Machine-learning estimates

Ti2Zn2B3 [P-3m1]
functional: ML-r²SCAN+rVV10, quasi-harmonic to first order
mean linear thermal expansion at 300 K by r2SCAN: 9.9 10⁻⁶/K

Hg3BeS4 [I-42m]
functional: ML-r²SCAN, quasi-harmonic to first order
mean linear thermal expansion at 300 K by r2SCAN: 6.7 10⁻⁶/K

Ba2Pd6SiP [R-3m]
functional: ML-r²SCAN, quasi-harmonic to first order
mean linear thermal expansion at 300 K by r2SCAN: 12.6 10⁻⁶/K

V3Pd [Pm-3n]
functional: ML-r²SCAN, quasi-harmonic to first order
mean linear thermal expansion at 300 K by r2SCAN: 8.1 10⁻⁶/K

ZrC [P-6m2]
functional: ML-r2SCAN
mean linear thermal expansion at 300 K: 5.6 ppm/K

DyZr3N2 [P-3m1]
functional: ML-r²SCAN, quasi-harmonic to first order
mean linear thermal expansion at 300 K by r2SCAN: 6.8 10⁻⁶/K

Sc24Ga7BN32 [C2/m]
functional: ML-r2SCAN
mean linear thermal expansion at 300 K: 8.3 ppm/K

Ni2PtP [Cmcm]
functional: ML-r²SCAN, quasi-harmonic to first order
mean linear thermal expansion at 300 K by r2SCAN: 11.2 10⁻⁶/K